Re (0001) [P63/mmc] on a MoS2 (0001) [R3m] substrate; ML-r²SCAN+rVV10 (remark: this method failed a lab check); work of separation W_sep 1.54 J m-2
NdScO3 (001) [Pnma] on an InN (11-20) [P63mc] substrate; ML-r²SCAN+rVV10 (remark: this method failed a lab check); work of separation W_sep 1.79 J m-2
(010) ZrSi3O8 surface [Pmn21]; ML-r2SCAN meta-GGA; ionization potential 8.09 eV
C20H13Cl2N3 [P-1], point defect Va(Cl)⁰, Cl-rich; ML-r²SCAN+rVV10; formation energy 2.60 eV
KTa0.25Nb0.75O3/KNbO3 on GdScO3(001); an ML model of a dielectric-dependent hybrid + SOC (remark: this method failed a lab check); conduction band step from KTa0.25Nb0.75O3 to KNbO3 -0.09 eV
Be3HgSe4 [Pmn21], point defect Au(Hg); an ML model of the study of a defect (r²SCAN+rVV10, against HSE06's band edges, with one trapped carrier's self-interaction removed) (remark: further charges may be stable); defect formation energy at mid-gap under the most favorable growth conditions 0.37 eV
Cu2GeTeS2 [Imm2], point defect Ni(Cu); an ML model of the study of a defect (r²SCAN, against HSE06's band edges) (remark: further charges may be stable); defect formation energy at mid-gap under the most favorable growth conditions 0.68 eV
Rb15Ta2Al6H43 [P63/mmc]; ML-r2SCAN meta-GGA; hole effective mass m_h* 6.8 mₑ
Zn8Mg7SrSi16As32 [I-4]; ML-r²SCAN+D4; formation enthalpy -0.32 eV/atom
Ta10NS3 [P4mm]; ML-r²SCAN+rVV10; K_0 131 GPa
In0.25Al0.0625Ga0.6875As/Al0.75Ga0.25As0.75P0.25 grown on Hg0.1875Zn0.8125S(110); ML-HSE06 + SOC (remark: this method failed a lab check); valence band step from Al0.75Ga0.25As0.75P0.25 to In0.25Al0.0625Ga0.6875As 0.68 eV
(110) GaIrFeTi surface [F-43m]; an ML model of the study of adsorption in HSE06+D4 (starting from r²SCAN's structures); H adsorption energy (HSE06+D4) -1.09 eV
GaZnAg4 [Pnma]; ML-r2SCAN meta-GGA; plasma energy 6.30 eV
a-Y0.49Te0.38Al0.13Ox; ML-r²SCAN with HSE06's shift (remark: a learned potential made the glass; this method failed a lab check); estimated optical band gap E_g from the Tauc plot 3.97 eV
a-As–Sb–Te–Se (10 at.% As, 13 at.% Sb, 66 at.% Te and 11 at.% Se); ML-HSE06 hybrid DFT (remark: a learned potential made the glass); estimated energy gap excluding band tails 1.21 eV
Ag2Mg2Sr3As4 [P-3m1]; ML-r2SCAN meta-GGA; optical permittivity ε_opt 9.8
Zn6Co6Mg [Immm], (Zn_Co + Co_Zn) defect complex, charge: 0; ML-r2SCAN meta-GGA; site-exchange energy for two neighboring atoms 0.16 eV
Pt4Sn3Co6In3Cr2 [R3m]; ML-r2SCAN meta-GGA; formation enthalpy -0.14 eV/atom
amorphous Si39Al37Sr24 oxide; ML-r2SCAN meta-GGA (remark: a learned potential made the glass); E_form -3.14 eV/atom
GeTe2F12 [Pnnm]; ML-r²SCAN+rVV10; K_0 19.8 GPa
amorphous Si0.8Sc0.2O1.63N0.18 on Ge; ML-r²SCAN with hybrid band edges (remark: a learned potential made the glass; this method failed a lab check); conduction band step from Ge to Si0.8Sc0.2O1.63N0.18 3.86 eV
a-Si-Ba-La-O-N (cation ratio Si:Ba:La = 67:23:10, N/(N+O) = 0.13); ML-r2SCAN meta-GGA (remark: a learned potential made the glass); ε(0) 9.5
Zn0.875Cd0.125O/Ga0.625Al0.375N grown on Cd0.25Zn0.75O(10−10); ML-HSE06 + SOC (remark: this method failed a lab check); valence band step from Al0.375Ga0.625N to Cd0.125Zn0.875O 0.12 eV
a-TaMgOx (Ta:Mg = 80:20); ML-r²SCAN+rVV10 (remark: a learned potential made the glass); E_form -3.04 eV/atom